These calculated values have been blurred a little, so none is exact

Calculations on a complex of the Y_Al substitutional defect and the Cl-on-O substitution at nearest-neighbour separation in alpha-Al2O3 (R-3c) with approximate HSE06 yield a location of ε(+2/+1) above the valence band edge of 0.49 eV.

Calculations on a nearest-neighbor pair of a Ta atom occupying a Hf site and substitutional Al on the Hf sublattice in polar orthorhombic HfO2 with approximate HSE06 yield a E(0/-1) − E_VBM of 5.2 eV.